| Formula | Space group | Functional | Electron effective mass [m0] |
|---|---|---|---|
| AlRbGeO4 | #159 | ML-r2SCAN meta-GGA | 0.46 |
| BaAsO3 | #146 | ML-r2SCAN meta-GGA | 1.93 |
| LiBaPSe2S2 | #142 | ML-r2SCAN meta-GGA | 1.06 |
| PuLaBaO6 | #163 | ML-r²SCAN+U+rVV10 | 26.5 |
| C16H12Cl2O3 | #9 | ML-r2SCAN meta-GGA | 8.5 |
| Na2MnZnH2Se3 | I-42d | ML-r2SCAN meta-GGA | 1.79 |
| ordered CuGaTe0.5S1.5 | #5 | ML-r²SCAN+rVV10 | 0.157 |
| MnNa2GeO4 | #31 | ML-r²SCAN+U | 0.42 |
| MgAgCl4 | #14 | ML-r²SCAN+rVV10 | 9.2 |
| Cu2Co(NH3)2(CN)6 | #164 | ML-r²SCAN+rVV10 | 8.3 |
| SrLaPrCo2ThO8 | P4mm | ML-r²SCAN+U | 1.20 |
| Ac3LaCs4S8 | #31 | ML-r²SCAN+rVV10 | 0.63 |
| In2(SO4)3·5H2O | #2 | ML-r²SCAN+rVV10 | 0.61 |
| ordered HfSe0.5S1.5 | #164 | ML-r²SCAN+rVV10 | 0.56 |
| Rb5Ni3N6 | P1 | ML-r²SCAN+U | 5.3 |
| KCo(N2HS2)(CN)2 | #14 | ML-r²SCAN+rVV10 | 13.3 |
| CrAl3O6 | #7 | ML-r²SCAN+U | 8.1 |
| RbCsSrO2 | I4mm | ML-r2SCAN meta-GGA | 0.45 |
| NiVNb3LaSrO12 | #2 | ML-r²SCAN+U | 2.53 |
| HoBaSbTe2O2 | #2 | ML-r²SCAN+rVV10 | 0.38 |
| YOCl | #129 | ML-r2SCAN meta-GGA | 0.71 |
| GaAuI3Br | #146 | ML-r²SCAN+rVV10 | 0.62 |
| YLiTe2 | #166 | ML-r²SCAN+rVV10 | 0.43 |
| C8H12N2S4 | #14 | ML-r²SCAN+rVV10 | 3.7 |